Pt(001) on CaZrO3(001) (orthorhombic perovskite structure); ML-r2SCAN+rVV10 with HSE06 band edges; electron barrier 2.63 eV
W(110)/LaPO4(010) interface; ML-r2SCAN+rVV10 with HSE06 band edges; electron barrier 3.20 eV